Machine-learning estimates for known or invented materials

## amorphous Si63Al37 oxynitride with 12% N
ML-r2SCAN results
remark: a learned potential made the glass
predicted band gap Eg including band-tail states: 3.97 eV

## PdSnNi4Cu4In2 in P3m1
ML-r2SCAN results
plasma energy: 5.78 eV

## Pt3Co2Ge2 in Ibam
ML-r2SCAN results
predicted bandgap: 0.00 eV

## ZnLiAsF12 in Fm-3m
ML-r2SCAN results
effective mass of electrons: 1.01 m₀

## a-P-Mg-Sb (29 at.% Mg and 20 at.% Sb, balance P)
ML-r2SCAN+rVV10 results
remark: a learned potential made the glass
energy of formation from the elements: -0.36 eV/atom

## (0001) Ta2Cd4O9 surface in P-3c1, from the bulk band edges
ML-HSE06 results
ionization energy: 6.41 eV

## Y(0001) deposited on TiO2(101) (rutile structure)
ML-r2SCAN+rVV10 results
remark: this method failed a lab check
work of separation: 3.19 J/m2

## K2PtS2(001) with an YScO3(001) overlayer
ML-r2SCAN+rVV10 results
remark: this method failed a lab check
work of separation: 0.45 J/m2

## crystalline HfTiN2 on amorphous HfSiO4 with 4.5 O/nm² between them
ML-r2SCAN results
remark: a learned potential made the glass
work per unit area to separate the interface without relaxation: 3.51 J/m2

## a-SiO2/a-HfO2 interface with Po–Nb oxide interlayer (cation ratio 75:25)
ML-r2SCAN results
remark: a learned potential made the glass; this method failed a lab check; the HfO2 is largely crystalline
threshold-voltage change (ΔVTH): -0.855 V

## (100) WMo2Ni6 surface in I4/mmm
ML-r2SCAN+rVV10 results
γ_surf: 3.15 J/m2

## (101) Pt5Ge2 surface in P4/mmm
ML-r2SCAN results
γ_surf: 1.34 J/m2

## PtSn/BAs(110) Schottky junction
ML-r2SCAN results
interface energy E_int: 1.33 J/m2

## Pd in Fm-3m, dilute Co solute
ML-r2SCAN results
impurity solution energy relative to its pure element: -0.13 eV

## BaAs2O6 in C2/c, Ca on As's site
ML-r2SCAN with HSE06 band edges results
remark: further charges may be stable
charge-state transition level (0/−) referenced to the VBM: 2.02 eV

## (010) Te3PtRh2Se3 surface in Ama2
ML-r2SCAN results
electron work function: 4.96 eV